Estimates, from a fitted model

# ML-estimated high-frequency permittivity; ML-estimated band gap [eV]; ML-estimated thermal conductivity [W m⁻¹ K⁻¹]
CeCo4P12 21.5, 0.18, 13
CuGeO2 (space group R-3m) 4.91, 2.24, 5.2
Sc4HgS7 6.9, 1.70, 2.1
Mg3Ga4Ge3AsP9 8.7, 1.96, 7.7
SCl4 (sulfur(IV) chloride) 3.73, 3.26, 1.3
CdFe2Te4 11.8, 0.25, 2.1
CdY2Te4 7.5, 1.19, 1.4
Al0.1176Te0.0024Ga0.38In0.5P 8.9, 2.04, 8
EuGeTeS2 6.5, 1.75, 1.1
CdSiF6 1.95, 8.29, 3.1
BiClO3 4.07, 4.26, 1.0
Ce0.88La0.12O1.955 5.5, 3.17, 7.6
Mn2ZnF6 2.15, 7.68, 3.3
Ge3(SmO3)4 3.64, 5.08, 2.7
HgSe3Br14 5.3, 2.43, 0.48
LaZnSb4 20.6, 0.12, 2.8